Compound, Symmetry, Case, Method, Remark, Result
non-crystalline Se51S30Sb13Si6, -, -, ML-r²SCAN+D3, a learned potential made the glass, formation energy -0.1 eV/atom
Ba3SrZn8, P3m1, (0001) surface, ML-DFT (r2SCAN), -, work function 2.1 eV
Cl2ZnGeS4, Pc, -, ML-hybrid DFT (HSE06), -, electronic dielectric constant 4.0
SmAlO3, Pm-3m, -, ML-DFT (r2SCAN), without LO-TO splitting, maximum zone-center phonon frequency (no LO-TO splitting) 711 cm^-1
"Al0.0625In0.9375As/ZnSe interface, (001) orientation, at the in-plane lattice constant of GaAs", -, -, ML-HSE06 + spin-orbit coupling, this method failed a lab check, conduction band step from In0.9375Al0.0625As to ZnSe 0.7 eV
Ti2InAg8, P-6m2, -, ML-DFT (r2SCAN), -, ωp 3.0 eV
"MgTe0.125S0.875/Zn0.875Mg0.125S0.3125Se0.6875 interface, (001) orientation, at the in-plane lattice constant of GaAs", -, -, ML-HSE06 + spin-orbit coupling, this method failed a lab check, valence band step from Zn0.875Mg0.125S0.3125Se0.6875 to MgS0.875Te0.125 -0.3 eV
Ti4BeO2, Cmcm, (0 2 3) facet, ML-DFT-PBEsol, -, work function 3.6 eV
ordered Hf0.5Ti0.5Be3, P4/mmm, -, ML-DFT (r2SCAN), -, ωp 4.1 eV
non-crystalline MgO-Na2O-BaO-P2O5 (molar ratio 88.9:4.8:5.3:1.1), -, -, ML-r²SCAN+rVV10, a learned potential made the glass, Young modulus 102 GPa
InAlAs2, P-4m2, (112) surface, ML-RPBE, -, C adsorption energy (RPBE) 4.0 eV
Tb3Co2Ge4, C2/m, -, ML-DFT (r2SCAN), -, heat of formation -0.7 eV/atom